ML estimates (not first-principles results):

Calculations on C12H11N3S7 (space group P-1) with ML-r2SCAN+rVV10 yield a hole mass of 6.6 m_e.
Calculations on CsMn4NCl6 (space group F-43m) with ML-r2SCAN+U+rVV10 yield a hole mass of 7.6 m_e.
Calculations on TlGeI3 (space group Pnma) with ML-r2SCAN+rVV10 yield a hole mass of 0.87 m_e.
With ML-r2SCAN, we obtain for RbNiMoO4F (space group I-4m2) a hole mass of 4.2 m_e.